Properties predicted by machine learning for possibly hypothetical materials (not calculations):

BaHf0.25Ge0.75O3/potassium niobate on a (001) Sr0.5Ca0.5ZrO3 substrate by an ML model of a dielectric-dependent hybrid + spin-orbit coupling (remark: this method failed a lab check) => CBO (second layer − the first layer) -0.53 eV
NaTaO3/AgTa0.5Sb0.5O3 on AgTa0.75Nb0.25O3(001) by an ML model of a dielectric-dependent hybrid + spin-orbit coupling (remark: this method failed a lab check) => CBO (second layer − the first layer) 0.02 eV
lead titanate/La0.5Bi0.5ScO3 on a (001) Sr0.5Ca0.5SnO3 substrate by an ML model of a dielectric-dependent hybrid + spin-orbit coupling (remark: this method failed a lab check) => CBO (second layer − the first layer) 1.18 eV
β-(Al0.25Ga0.75)2O3/β-Al0.25In0.25Ga1.5O3 on a (010) β-Al0.25Ga1.75O3 substrate by an ML model of a dielectric-dependent hybrid + spin-orbit coupling (remark: this method failed a lab check) => CBO (second layer − the first layer) -0.51 eV
KTaO3/SrSnO3 on PbSnO3(001) by an ML model of a dielectric-dependent hybrid + spin-orbit coupling (remark: this method failed a lab check) => CBO (second layer − the first layer) 0.05 eV
β-(Al0.125Ga0.875)2O3/β-Ga2O3 on a (−201) β-AlIn0.25Ga0.75O3 substrate by an ML model of a dielectric-dependent hybrid + spin-orbit coupling (remark: this method failed a lab check) => CBO (second layer − the first layer) -0.16 eV
strontium zirconate/SrZr0.75Hf0.25O3 on a (001) NaTa0.75Nb0.25O3 substrate by an ML model of a dielectric-dependent hybrid + spin-orbit coupling (remark: this method failed a lab check) => CBO (second layer − the first layer) 0.09 eV
β-(Al0.25Ga0.75)2O3/β-Al0.25In0.25Ga1.5O3 on a (001) β-Al0.25In0.25Ga1.5O3 substrate by an ML model of a dielectric-dependent hybrid + spin-orbit coupling (remark: this method failed a lab check) => CBO (second layer − the first layer) -0.33 eV
lanthanum scandate/Sr0.5Pb0.5Zr0.25Ti0.75O3 on a (001) K0.5Ag0.5TaO3 substrate by an ML model of a dielectric-dependent hybrid + spin-orbit coupling (remark: this method failed a lab check) => CBO (second layer − the first layer) -2.70 eV
β-Al0.5In0.25Ga1.25O3/β-Al1.5In0.25Ga0.25O3 on a (−201) β-Al1.25Ga0.75O3 substrate by an ML model of a dielectric-dependent hybrid + spin-orbit coupling (remark: this method failed a lab check) => CBO (second layer − the first layer) 0.77 eV
sodium tantalate/BaHf0.25Ge0.75O3 on a (001) LaScO3 substrate by an ML model of a dielectric-dependent hybrid + spin-orbit coupling (remark: this method failed a lab check) => CBO (second layer − the first layer) -0.47 eV
silver tantalate/K0.5Na0.5SbO3 on a (001) KTa0.5Sb0.5O3 substrate by an ML model of a dielectric-dependent hybrid + spin-orbit coupling (remark: this method failed a lab check) => CBO (second layer − the first layer) -2.16 eV
BiAl0.75Sc0.25O3/LaAl0.75Y0.25O3 on a (001) SrTiO3 substrate by an ML model of a dielectric-dependent hybrid + spin-orbit coupling (remark: this method failed a lab check) => CBO (second layer − the first layer) 2.37 eV
β-Al0.5In0.5GaO3/β-(Al0.125Ga0.875)2O3 on a (−201) β-Ga2O3 substrate by an ML model of a dielectric-dependent hybrid + spin-orbit coupling (remark: this method failed a lab check) => CBO (second layer − the first layer) 0.07 eV
β-Al0.25In0.25Ga1.5O3/β-Al1.5In0.25Ga0.25O3 on β-In0.25Ga1.75O3(−201) by an ML model of a dielectric-dependent hybrid + spin-orbit coupling (remark: this method failed a lab check) => CBO (second layer − the first layer) 0.85 eV
potassium tantalate/La0.5Bi0.5In0.5Y0.5O3 on a (001) Ba0.5Sr0.5HfO3 substrate by an ML model of a dielectric-dependent hybrid + spin-orbit coupling (remark: this method failed a lab check) => CBO (second layer − the first layer) 1.22 eV
β-Al0.5In0.25Ga1.25O3/β-(Al0.75Ga0.25)2O3 on a (−201) β-Ga2O3 substrate by an ML model of a dielectric-dependent hybrid + spin-orbit coupling (remark: this method failed a lab check) => CBO (second layer − the first layer) 0.92 eV
SrHfO3/SrSnO3 on SrHfO3(001) by an ML model of a dielectric-dependent hybrid + spin-orbit coupling (remark: this method failed a lab check) => CBO (second layer − the first layer) -2.48 eV
LaAl0.25In0.75O3/YInO3 on PbZr0.25Sn0.75O3(001) by an ML model of a dielectric-dependent hybrid + spin-orbit coupling (remark: this method failed a lab check) => CBO (second layer − the first layer) -0.63 eV
silver niobate/lead titanate on a (001) PbTi0.5Ge0.5O3 substrate by an ML model of a dielectric-dependent hybrid + spin-orbit coupling (remark: this method failed a lab check) => CBO (second layer − the first layer) 0.51 eV
β-Al1.5Ga0.5O3/β-Ga2O3 on β-Ga2O3(010) by an ML model of a dielectric-dependent hybrid + spin-orbit coupling (remark: this method failed a lab check) => CBO (second layer − the first layer) -1.45 eV
β-Al0.5In0.5GaO3/β-(Al0.75In0.25)2O3 on a (001) β-Ga2O3 substrate by an ML model of a dielectric-dependent hybrid + spin-orbit coupling (remark: this method failed a lab check) => CBO (second layer − the first layer) 0.84 eV
YLuO3/lanthanum scandate on a (001) YLuO3 substrate by an ML model of a dielectric-dependent hybrid + spin-orbit coupling (remark: this method failed a lab check) => CBO (second layer − the first layer) -0.52 eV
β-Al1.25In0.25Ga0.5O3/β-Al0.75In0.5Ga0.75O3 on a (001) β-Al1.25In0.5Ga0.25O3 substrate by an ML model of a dielectric-dependent hybrid + spin-orbit coupling (remark: this method failed a lab check) => CBO (second layer − the first layer) -0.58 eV
PbHfO3/SrTiO3 on LaAl0.5In0.5O3(001) by an ML model of a dielectric-dependent hybrid + spin-orbit coupling (remark: this method failed a lab check) => CBO (second layer − the first layer) -0.47 eV
calcium stannate/K0.5Ag0.5NbO3 on a (001) KTaO3 substrate by an ML model of a dielectric-dependent hybrid + spin-orbit coupling (remark: this method failed a lab check) => CBO (second layer − the first layer) -1.06 eV
β-Al0.25In0.25Ga1.5O3/β-AlIn0.25Ga0.75O3 on a (010) β-Ga2O3 substrate by an ML model of a dielectric-dependent hybrid + spin-orbit coupling (remark: this method failed a lab check) => CBO (second layer − the first layer) 0.63 eV
β-Al0.75In0.5Ga0.75O3/β-AlIn0.25Ga0.75O3 on β-Al0.5In0.5GaO3(010) by an ML model of a dielectric-dependent hybrid + spin-orbit coupling (remark: this method failed a lab check) => CBO (second layer − the first layer) 0.55 eV
Sr0.5Pb0.5HfO3/Ba0.5Sr0.5Hf0.25Sn0.75O3 on a (001) Sr0.5Pb0.5Zr0.5Sn0.5O3 substrate by an ML model of a dielectric-dependent hybrid + spin-orbit coupling (remark: this method failed a lab check) => CBO (second layer − the first layer) -0.76 eV
β-Al1.25In0.25Ga0.5O3/β-Al0.75In0.25GaO3 on β-Al0.25Ga1.75O3(010) by an ML model of a dielectric-dependent hybrid + spin-orbit coupling (remark: this method failed a lab check) => CBO (second layer − the first layer) -0.24 eV
β-(Al0.375Ga0.625)2O3/β-(In0.25Ga0.75)2O3 on a (−201) β-Al0.75Ga1.25O3 substrate by an ML model of a dielectric-dependent hybrid + spin-orbit coupling (remark: this method failed a lab check) => CBO (second layer − the first layer) -0.88 eV
La0.5Bi0.5LuO3/PbHfO3 on Ba0.5Sr0.5Zr0.75Sn0.25O3(001) by an ML model of a dielectric-dependent hybrid + spin-orbit coupling (remark: this method failed a lab check) => CBO (second layer − the first layer) -0.65 eV